Machine-learning estimates, not calculations

[ML-estimated HSE06] zinc-blende InP in F-43m, B on In's site next to interstitial C (remark: shallow levels aren't counted): +2/+1 level, VBM-referenced = 0.65 eV